All values below are estimates from a machine-learned model of what the named method would give, not calculations or measurements. Some random noise has been added.

As for the nearest-neighbour configuration of Mn occupying one B site and the W_i defect in BN (P63/mmc), the pair stabilization energy (energy saved by combining two neutral defects into a neutral complex) with ML-HSE06 comes out at 1.4 eV.
Within the ML-HSE06 approximation, the neutral complex binding energy for one Si atom in place of a host S atom in the first coordination shell of a vacancy left by a missing Mo atom in monolayer MoS2 takes the value 2.8 eV.
In ML-HSE06, the neutral binding energy (referenced to the two isolated neutral defects, positive if pairing is favoured) associated with an interstitial vanadium atom directly beside Pt at a site normally held by Si in SiGe is about 1.7 eV.
As for an overlayer of Cr(110) on ZrO2(111) (baddeleyite structure) with Cl at 0.38 monolayer coverage at the buried interface (remark: this method failed a lab check: a work of adhesion's change between two substrates), the relaxed film-substrate work of separation with ML-r2SCAN+rVV10 comes out at 0.6 J/m².
For a system consisting of the nearest-neighbour configuration of the N_i defect and a single Al interstitial in germanium (remark: all defects neutral), the ML-HSE06 pair binding energy is 2.95 eV.
For Au(001) on IrO2(100) (rutile structure) with 1/2 ML of N between them (remark: not checked against measurements), we find the ML-r2SCAN interfacial work of separation to be 0.06 J/m2.
The ML-HSE06 functional places the total vacancy-dopant binding energy for a monovacancy with one Sn and two C substituted in its first shell in Si (Fd-3m) (remark: all defects neutral) at 2.1 eV.
The ML-HSE06 number for the association energy (energy released on pairing, with all species neutral) of substitutional C on the S site next to a single Mg atom replacing W in monolayer WS2 is 1.0 eV.
For the binding energy (separated minus paired, all defects neutral) of S at a site normally held by O and C on the Al sublattice on neighbouring sites in α-Al2O3, ML-HSE06 yields -0.05 eV.
We report the ML-HSE06 neutral-pair binding energy for diamond containing a single Ag atom replacing C and the Hf interstitial as nearest neighbours as 4.24 eV.
In this work, the interfacial work of separation for the Cr(110)/KCl(110) (rock salt structure) interface after the addition of H at 0.28 monolayer coverage (remark: this method failed a lab check: a work of adhesion's change between two substrates) at the ML-r2SCAN+rVV10 level is 0.7 J/m².
For the defect-pair binding energy for substitutional Br on the Te site and a single B interstitial in adjacent positions in the CdTe (F-43m) lattice (remark: all defects neutral), the ML-HSE06 value is about 0.8 eV.
Using ML-HSE06, we find that the trap binding energy (last interstitial only, all species neutral, positive if trapped) for the complex formed when an extra O atom between lattice sites joins the vacancy-centred Al2V cluster in Ge (Fd-3m) is 3.5 eV.
